ML-r2SCAN+rVV10 shifted to the HSE06 gap gives the molybdenum tungsten oxide Mo2W3O15 (space group P3_221, no. 154) an absorption coefficient at 589 nm from direct transitions of 0.0 per μm.
ML-r²SCAN predicts that intermetallic Ra4FeSn8 (space group Pmm2, no. 25) has a density of states at the Fermi level of 0.440 per eV per atom.
ML-r2SCAN shifted to the HSE06 gap gives potassium tetrafluoroscandate (space group C2/m, no. 12) a refractive index at 589 nm of 1.42.
ML-r²SCAN gives the barium phosphide BaP (space group P-62m, no. 189) a k²_max (thickness-shear mode) of 0.6 %.
ML-r2SCAN+U gives Ag3Cr3MgCa2F18 (space group C2, no. 5) an effective hole mass along the crystallographic c axis of 13.2 m_0.
ML-r²SCAN predicts that the rubidium cobalt oxide RbCoO3 (space group Pccn, no. 56) has a non-SOC r2SCAN band gap of 1.28 eV.
ML-r²SCAN gives intermetallic Mn2AgAl (space group Fm-3m, no. 225) an average interband contribution to Im(ε) in the 800–2500 nm range of 28.4.
ML-r2SCAN+rVV10 predicts that In2Mn2Sc2Rb4S11 (space group Imm2, no. 44) has an effective hole mass along the crystallographic c axis of 5.8 m_0.